To the reader: each result here is what a machine-learned model estimates the named functional would give, not a calculation or measurement. Some random noise has been added.

For the bulk-to-interface transfer energy (dopant energy at the best interface site minus that in the semiconductor) for an interstitial C atom at the buried interface of Sc5Pb3 (relaxed from COD 2310215)-covered Ge(001) (remark: an idealized interface), the surrogate r2SCAN value is -3.1 eV.
System: Pt on Si(111) with Zn at a site normally held by Si at the interface (remark: an idealized interface); functional: surrogate r2SCAN; bulk-to-interface segregation energy: -2.00 eV.
With surrogate r2SCAN, the interface segregation energy (referenced to the dopant inside the semiconductor, negative if the best interface site attracts it) for the N-on-Si substitution at the Si(001) face beneath a layer of La3In (remark: an idealized interface) is -3.24 eV.
The energy of segregation (dopant at the optimal interface site minus dopant in the semiconductor) that surrogate r2SCAN assigns to the Cr interstitial where Ir meets Si(001) (remark: an idealized interface) is -2.3 eV.
In the case of Pt (fcc) on Si(110) with a substitutional In atom at the interface (remark: an idealized interface), the best-site segregation energy from surrogate r2SCAN is -2.3 eV.
The surrogate r2SCAN value of the segregation energy (dopant energy at the best interface site minus that inside the semiconductor) for the MoN/Si(001) interface with Nb at an interstitial site (remark: an idealized interface) is about -1.8 eV.
Within the surrogate r2SCAN approximation, the interface segregation energy (lowest-energy interface site minus semiconductor bulk site) for As substituting for Si at the boundary between Si(111) and a film of YGe (remark: an idealized interface) takes the value -1.10 eV.
With exchange and correlation described by surrogate r2SCAN, the bulk-to-interface transfer energy (dopant energy at the best interface site minus that in the semiconductor) for substitutional Zn at the buried interface of Nb (bcc)-covered Ge(001) (remark: an idealized interface) is about -1.1 eV.
